SrSc3Pt8 (P3m1) | ML-r²SCAN | plasma frequency: 3.1 eV
Ho3Nb4Fe6Si8 (I4/mmm) | ML-r²SCAN | plasma frequency: 1.7 eV